Estimated by a model fitted to DFT

Formula & Method & Remark & Work of separation (WoS) [J m⁻²] \\
\hline
cubic ThN (111)/hexagonal AcCl$_{3}$ (10-10) & ML-r2SCAN+rVV10 & this method failed a lab check: work of separation & 0.7 \\